# Learned estimates of DFT results

monoclinic Nb5Si4 [P21/c, #14] by ML-DFT-r2SCAN => bulk modulus K 193 GPa